Within ML-r2SCAN meta-GGA, tetragonal ScHf6Hg in P4/mmm is found to have an E_form of -0.01 eV/atom.
the junction between SrSn0.75Zr0.25O3 and CaHfO3, strained to KTaO3 (001) was studied in an ML model of a dielectric-dependent hybrid with spin–orbit coupling (remark: this method failed a lab check), where its valence band lineup (SrZr0.25Sn0.75O3 measured from CaHfO3) equals -0.29 eV.
tetragonal Ca4Au3As in I4/mmm was studied in ML-r2SCAN meta-GGA, where its E_form equals -0.95 eV/atom.
the junction between La0.5Y0.5Sc0.25In0.75O3 and Y0.5Bi0.5Sc0.25In0.75O3, strained to La0.5Bi0.5In0.5Y0.5O3 (001) was studied in an ML model of a dielectric-dependent hybrid with spin–orbit coupling (remark: this method failed a lab check), where its valence band lineup (La0.5Y0.5Sc0.25In0.75O3 measured from Y0.5Bi0.5Sc0.25In0.75O3) equals -0.63 eV.
Within ML-r2SCAN with HSE06 band edges, Se(Mg) in triclinic Cs2Mg2TiSeS4 in P1 (growth conditions giving the lowest defect formation energy) (remark: further charges may be stable) is found to have an energy of defect formation with the Fermi level at the gap centre of 1.39 eV.
the junction between β-Ga1.75Al0.25O3 and β-Ga1.5In0.5O3, strained to β-Al0.25In0.25Ga1.5O3 (010) was studied in an ML model of a dielectric-dependent hybrid with spin–orbit coupling (remark: this method failed a lab check), where its valence band lineup (β-Al0.25Ga1.75O3 measured from β-In0.5Ga1.5O3) equals 0.01 eV.
Within ML-r2SCAN meta-GGA, trigonal La6AsBi in P-31m is found to have an E_form of -0.70 eV/atom.
monoclinic Mg5FePtRh6 in C2/m was studied in ML-r2SCAN meta-GGA, where its shear elastic modulus equals 76 GPa.